Approximate values from a learned model for materials that may not exist:

[ML-r²SCAN+rVV10 with HSE06 band edges] RuGe(100) with a TiAl3(101) overlayer (remark: this method failed a lab check): Schottky barrier to the conduction band = 0.34 eV
[ML-r²SCAN+rVV10] As13Sb26Te61 glass (remark: a learned potential made the glass): E = 20.7 GPa
[ML-PBEsol] (010)-oriented KCaZr8Zn2 surface (Pmmm, orthorhombic): surface energy = 0.49 J m⁻²
[ML-HSE06] Ba3Sr3Sb2N2 (P63/mmc), C on Sb's site (remark: further charges may be stable): trap level E_t − E_v (+1/0) = 0.47 eV
[ML-r²SCAN+rVV10] MgAl2Ge2 (P-3m1, trigonal): formation enthalpy = -0.15 eV per atom
[ML-r²SCAN+rVV10 with HSE06 band edges] Cd(0001)/monolayer BiOCl (remark: this method failed a lab check): Schottky barrier to the conduction band = -0.36 eV
[ML-r2SCAN] (102)-oriented TiTa3Fe4 surface (P4/mmm, tetragonal): F adsorption energy (r2SCAN) = -2.29 eV
[ML-r2SCAN] (02-21)-oriented Hf2NiZr3 surface (R-3m, rhombohedral): E_vac − E_F = 3.65 eV
[ML-r²SCAN with hybrid band edges] a-Nd0.7Al0.3O1.09P0.27/4H-SiC interface (remark: a learned potential made the glass; this method failed a lab check; 4f levels left out): conduction band offset (CBO, the insulator relative to the semiconductor) = 0.27 eV
[ML-r²SCAN+rVV10] YBiTe3 (P21/m), (10-2) surface: surface energy = 0.32 J m⁻²
[ML-r²SCAN+rVV10] C12F12BiCl3N2 (P-1, triclinic): formation enthalpy = -0.90 eV per atom
[ML-r²SCANh] Hg12BeS13 (R3, rhombohedral): predicted energy band gap = 0.83 eV
[ML-r²SCAN+D4] ZnAlPS (Pca2_1, orthorhombic): isotope-pure κ_ph at T = 300 K, averaged over directions (BTE, r2SCAN) = 18.1 W/m·K
[ML-HSE06] NaCuS2 (Pnnm, orthorhombic), S-on-Cu antisite (S_Cu) (remark: further charges may be stable): trap level E_t − E_v (+1/0) = 0.79 eV
[ML-HSE06+SOC] AlAs0.375P0.375Sb0.25–Al0.4375Ga0.5625As0.9375Sb0.0625 heterointerface on a (001) InP substrate (remark: this method failed a lab check): electron barrier from the first layer into the second layer = 0.12 eV
[ML-r²SCAN+rVV10] amorphous Al48Si22Ba17La13 oxynitride with 38% N (remark: a learned potential made the glass): energy of formation = -2.49 eV per atom